Estimated by a model fitted to DFT

Compound & Symmetry & System & Method & Remark & (+/2+) level relative to the valence band maximum [eV] \\
\hline
4H-silicon carbide & P63mc, no. 186 & pair made of a Cl dopant on a Si site and a Ti dopant on a Si site & ML-predicted HSE06 & shallow levels aren't counted & 1.19 \\